Surrogate-model predictions

According to surrogate r2SCAN+rVV10, SiO2(100) [I-42d] on cubic NaBr(110) has a work of separation of 1.4 J/m².
At the surrogate r2SCAN+rVV10 level, Fm-3m Au(110) on Pm-3n Mo3Ga(110) shows a work of separation of 4.05 J/m².
According to surrogate r2SCAN+rVV10, NiAl(110) on CeO2(110) (fluorite structure) (remark: this method failed a lab check: a work of adhesion's change between two substrates) has a work of separation of 1.54 J/m².
At the surrogate r2SCAN+rVV10 level, cubic YH2(111) on hexagonal Sr(10-10) shows a work of separation of 0.75 J/m².
At the surrogate r2SCAN+rVV10 level, Fm-3m BaF2(110) on P-43n Ag3PO4(110) shows a work of separation of 0.77 J/m².
At the surrogate r2SCAN+rVV10 level, C2/m Pt3Si(10-1) on Fd-3m Ge(110) (remark: this method failed a lab check: work of separation) shows a work of separation of 2.66 J/m².
According to surrogate r2SCAN+rVV10, P-3m1 Co2AlSi2(0001) on I4/mmm Bi2O2Se(101) (remark: this method failed a lab check: work of separation) has a work of separation of 1.08 J/m².
According to surrogate r2SCAN+rVV10, rhombohedral NiTiO3(10-11) on orthorhombic ZnO2H2(001) has a work of separation of 1.32 J/m².